None of the values below was calculated or measured; each is a machine-learned estimate of what the named method would yield. Some random noise has been added.

The table lists the surrogate HSE06 binding energy of the added interstitial for the defect in silicon made by adding a single H interstitial to the vacancy-dopant cluster N3V (remark: all defects neutral) as about 3.1 eV.
The pair binding strength (energy by which the neutral pair lies below its separate neutral constituents) for a single S interstitial and substitutional B on the Ge site on neighbouring sites in SiGe, ordered as zinc blende (the real alloy is random), according to surrogate HSE06, is 1.2 eV.
Entry for a single F interstitial added to a cluster of four S substituted next to a vacancy in silicon: surrogate HSE06 interstitial binding energy (relative to the existing neutral cluster and a distant neutral interstitial, positive if bound) = about 1.5 eV.
For a system consisting of the nearest-neighbour configuration of F at an interstitial site and Au occupying one Si site in Si, the surrogate HSE06 binding energy (neutral pair relative to its separate neutral parts, positive if bound) is about 1.06 eV.
The entry for a complex of B on the Ge sublattice and substitutional Na on the Ge site at nearest-neighbour separation in germanium (remark: all defects neutral) records the surrogate HSE06 defect-defect binding energy as 1.26 eV.
Density functional theory with surrogate HSE06 puts the pair binding energy (energy of the isolated neutral defects minus that of the neutral pair) for Te on the Si sublattice and substitutional Pd on the Si site on neighbouring sites in silicon at about 2.09 eV.
Surrogate HSE06 | SiGe, ordered as zinc blende (the real alloy is random) with Ga on the Ge sublattice sitting right next to a single Ta interstitial | pair binding strength (energy by which the neutral pair lies below its separate neutral constituents) | 1.06 eV
We report the surrogate HSE06 interstitial binding energy (relative to the existing neutral cluster and a distant neutral interstitial, positive if bound) for one F atom in an interstitial position trapped by a complex of one vacancy and one C on adjoining lattice sites in germanium as about 1.8 eV.
In the case of the defect in silicon made by adding the C interstitial to a vacancy decorated with three Al on adjacent substitutional sites, the sequential binding energy (energy with which the preformed neutral cluster holds one further neutral interstitial) from surrogate HSE06 is 5.5 eV.
The surrogate HSE06 prediction for the defect-pair binding energy (all species neutral, positive for attraction) of a pair of adjacent defects in SiGe comprising Ag at an interstitial site and a single B interstitial is 1.08 eV.
Q: What is the surrogate HSE06 neutral-state binding energy for the 1NN complex of the Ni_i defect with Ga on the Ge sublattice in SiGe? A: 1.1 eV.
Within surrogate HSE06, the stepwise interstitial binding energy for the Pd interstitial held at a monovacancy with three B substituted in its first shell in silicon (remark: all defects neutral) comes to 3.56 eV.
The association energy (energy released on pairing, with all species neutral) that surrogate HSE06 assigns to Pt at a site normally held by Si as a nearest neighbour of Ni at a site normally held by Si in SiGe (F-43m) is 0.3 eV.
The pair stabilization energy (energy saved by combining two neutral defects into a neutral complex) that surrogate HSE06 assigns to the Pt interstitial directly beside the Bi-on-Ge substitution in SiGe (F-43m) is 0.3 eV.
The surrogate HSE06 prediction for the interstitial trapping energy (energy before capture minus energy after, neutral charge states throughout) of the Cr_i defect added to the vacancy-dopant cluster B3V in germanium is 4.0 eV.
The value we adopt for the surrogate HSE06 capture energy (drop in energy on adding one neutral interstitial to the neutral cluster) of an interstitial Au atom trapped by a complex of one vacancy and four Ga on adjoining lattice sites in germanium is 4.6 eV.
With exchange and correlation described by surrogate HSE06, the capture energy (drop in energy on adding one neutral interstitial to the neutral cluster) for a single F interstitial attached to the vacancy-centred Sn3V cluster in Ge is about 2.0 eV.
